# Machine-learning estimates (not first-principles results)

Compound & Symmetry & Method & Electron-phonon resistivity at 300 K [μΩ cm] \\
\hline
BaAl2 & P6/mmm & ML-r2SCAN & 59 \\
CsCl-type CoSc & - & ML-r2SCAN & 6.6 \\
Sn$_{9}$Zn & I-4, no. 82 & ML-r2SCAN & 34.1 \\
Bi$_{2}$HfBa & R-3m, no. 166 & ML-r2SCAN & 48 \\
FeHf$_{2}$As$_{2}$ & P6$_{3}$/mmc, no. 194 & ML-r2SCAN & 68 \\
Sn$_{6}$Fe$_{6}$Mn & P6/mmm, no. 191 & ML-PBEsol & 52 \\
PtNb$_{12}$Ge$_{3}$ & Fm-3, no. 202 & ML-r2SCAN & 161 \\
Ta$_{4}$In$_{2}$GaAs$_{6}$Rh$_{13}$ & Pm, no. 6 & ML-r2SCAN & 76 \\
Li$_{4}$Ge$_{3}$ & C2/m, no. 12 & ML-r2SCAN & 40.2 \\
Co$_{5}$MnN$_{2}$ & Cmmm, no. 65 & ML-r2SCAN & 54 \\
Pt$_{7}$Cs$_{2}$ & P-3m1, no. 164 & ML-r2SCAN & 30.9 \\
Sn$_{8}$Mn$_{12}$Sr$_{3}$Ba & Pm, no. 6 & ML-r2SCAN & 147 \\
La2Co2P4RuRh & Pm & ML-r2SCAN & 71 \\
ThNbAl2Ni8 & P213 & ML-r2SCAN & 57 \\
NbHf$_{5}$C$_{6}$ & C2/m, no. 12 & ML-PBEsol & 15.3 \\
ordered Nb$_{0.5}$Ta$_{0.5}$B & Pmma, no. 51 & ML-r2SCAN & 11.6 \\